Mg2GeSe4 in Pnma, Li on Mg's site
functional: ML-r2SCAN with HSE06 band edges
remark: further charges may be stable
(-/0) acceptor level above the valence band: 0.42 eV

monoclinic silicon(IV) sulfide in P21/c, P replacing S (P_{S})
functional: ML-r2SCAN+rVV10 with HSE06 band edges
remark: further charges may be stable
(-/0) acceptor level above the valence band: 2.22 eV

CuInSe2 in I-42d, Cu vacancy
functional: ML-HSE06
remark: further charges may be stable
(-/0) acceptor level above the valence band: 0.05 eV

orthorhombic BaZnTe2O7 in Ama2, C replacing O (C_{O})
functional: ML-HSE06
remark: further charges may be stable
(-/0) acceptor level above the valence band: 2.78 eV

TlPt2Se3 in P-3m1, N on Se's site
functional: ML-r2SCAN with HSE06 band edges
remark: further charges may be stable
(-/0) acceptor level above the valence band: 0.62 eV

orthorhombic Na4MgSe2N6 in Fddd, vanadium replacing Mg
functional: ML-HSE06
remark: further charges may be stable
(-/0) acceptor level above the valence band: 3.34 eV

rhombohedral ZnSi2Te in R3m, Li replacing Zn (Li_{Zn})
functional: ML-r2SCAN with HSE06 band edges
remark: further charges may be stable
(-/0) acceptor level above the valence band: 0.05 eV

monoclinic Tl2PbHgO2 in P21/m, Tl-on-Hg antisite defect (Tl_{Hg})
functional: ML-HSE06
remark: further charges may be stable
(-/0) acceptor level above the valence band: 0.60 eV

orthorhombic ordered Ga0.25Al0.75P in Pmn21, Li replacing Ga (Li_{Ga})
functional: ML-HSE06
remark: further charges may be stable
(-/0) acceptor level above the valence band: 0.33 eV

GaP in F-43m, Zn on Ga's site
functional: ML-r2SCAN with HSE06 band edges
remark: further charges may be stable
(-/0) acceptor level above the valence band: 0.05 eV

orthorhombic ScVCo2Sb2 in Pmn21, Sb-on-vanadium antisite defect (Sb_{V})
functional: ML-r2SCAN with HSE06 band edges
remark: further charges may be stable
(-/0) acceptor level above the valence band: 0.90 eV

rhombohedral ordered Ga0.5Al0.5F3 in R-3, Si replacing Al (Si_{Al})
functional: ML-r2SCAN with HSE06 band edges
remark: further charges may be stable
(-/0) acceptor level above the valence band: 7.80 eV

tetragonal Sr3GeO5 in I4cm, Sr-on-Ge antisite defect (Sr_{Ge})
functional: ML-HSE06
remark: further charges may be stable
(-/0) acceptor level above the valence band: 1.05 eV

CdMgSn2As4 in I-4, Mg on Sn's site
functional: ML-r2SCAN with HSE06 band edges
remark: further charges may be stable
(-/0) acceptor level above the valence band: 0.03 eV

rhombohedral CuGePS in R3m, O replacing S (O_{S})
functional: ML-r2SCAN with HSE06 band edges
remark: further charges may be stable
(-/0) acceptor level above the valence band: 0.59 eV

monoclinic BaZnGe2O6 in C2/c, Zn-on-Ba antisite defect (Zn_{Ba})
functional: ML-r2SCAN with HSE06 band edges
remark: further charges may be stable
(-/0) acceptor level above the valence band: 4.20 eV